{"compound": "β-(InxGa1−x)2O3 (x = 0.125)–β-Al1.25In0.5Ga0.25O3 heterointerface, strained to β-Al0.5In0.25Ga1.25O3 (010)", "method": "an ML model of a dielectric-dependent hybrid + SOC", "remark": "this method failed a lab check", "conduction band offset ΔE_c (positive if lower in β-In0.25Ga1.75O3) [eV]": 0.64}
{"compound": "KTaxSb1−xO3 (x = 0.75)–PbTiO3 heterointerface, strained to LaGaO3 (001)", "method": "an ML model of a dielectric-dependent hybrid + SOC", "remark": "this method failed a lab check", "conduction band offset ΔE_c (positive if lower in KTa0.75Sb0.25O3) [eV]": -0.38}
{"compound": "AgNbO3–SrSnxTi1−xO3 (x = 0.5) heterointerface, strained to LaAlO3 (001)", "method": "an ML model of a dielectric-dependent hybrid + SOC", "remark": "this method failed a lab check", "conduction band offset ΔE_c (positive if lower in AgNbO3) [eV]": 1.95}
{"compound": "LaInO3–PbSnO3 heterointerface, strained to LaScO3 (001)", "method": "an ML model of a dielectric-dependent hybrid + SOC", "remark": "this method failed a lab check", "conduction band offset ΔE_c (positive if lower in LaInO3) [eV]": -1.46}
{"compound": "NaTaO3–KTaO3 heterointerface, strained to SrHf0.5Ge0.5O3 (001)", "method": "an ML model of a dielectric-dependent hybrid + SOC", "remark": "this method failed a lab check", "conduction band offset ΔE_c (positive if lower in NaTaO3) [eV]": -0.39}
{"compound": "PbZrxSn1−xO3 (x = 0.75)–SrHfxSn1−xO3 (x = 0.75) heterointerface, strained to KNbO3 (001)", "method": "an ML model of a dielectric-dependent hybrid + SOC", "remark": "this method failed a lab check", "conduction band offset ΔE_c (positive if lower in PbZr0.75Sn0.25O3) [eV]": 2.40}
{"compound": "LaScO3/Sr0.5Ca0.5Zr0.75Ti0.25O3 on SrZrO3(001)", "method": "an ML model of a dielectric-dependent hybrid + SOC", "remark": "this method failed a lab check", "conduction band offset ΔE_c (positive if lower in LaScO3) [eV]": -1.72}
{"compound": "NaTaxNb1−xO3 (x = 0.5)–AgTaO3 heterointerface, strained to PbTiO3 (001)", "method": "an ML model of a dielectric-dependent hybrid + SOC", "remark": "this method failed a lab check", "conduction band offset ΔE_c (positive if lower in NaTa0.5Nb0.5O3) [eV]": 0.18}
{"compound": "β-AlxIn1−xGaO3 (x = 0.5)–β-Al0.25In0.25Ga1.5O3 heterointerface, strained to β-In0.25Ga1.75O3 (010)", "method": "an ML model of a dielectric-dependent hybrid + SOC", "remark": "this method failed a lab check", "conduction band offset ΔE_c (positive if lower in β-Al0.5In0.5GaO3) [eV]": 0.06}
{"compound": "SrSnO3–SrSnO3 heterointerface, strained to LSAT (001)", "method": "an ML model of a dielectric-dependent hybrid + SOC", "remark": "this method failed a lab check", "conduction band offset ΔE_c (positive if lower in the first layer) [eV]": -0.06}
{"compound": "β-In0.5Ga1.5O3/β-Al1.25In0.5Ga0.25O3 on β-Ga2O3(−201)", "method": "an ML model of a dielectric-dependent hybrid + SOC", "remark": "this method failed a lab check", "conduction band offset ΔE_c (positive if lower in β-In0.5Ga1.5O3) [eV]": 0.78}
{"compound": "β-(InxGa1−x)2O3 (x = 0.125)–β-ScxLu1−xGaO3 (x = 0.75) heterointerface, strained to β-Al0.25Ga1.75O3 (010)", "method": "an ML model of a dielectric-dependent hybrid + SOC", "remark": "this method failed a lab check", "conduction band offset ΔE_c (positive if lower in β-In0.25Ga1.75O3) [eV]": 1.36}